# ML estimates for real and hypothetical materials

formula; symmetry; functional; effective mass of electrons [m0]
KAu(NO₃)₄; P1̄, triclinic; ML-r²SCAN; 20.8
K₄Cr₄Te₇Se; R3m, rhombohedral; ML-r²SCAN+rVV10; 0.64
BaSrGe2H12; Cmcm; ML-r²SCAN; 0.52
Li₂SrAl₂O₂N₂; P4₂/m, tetragonal; ML-r²SCAN+rVV10; 0.53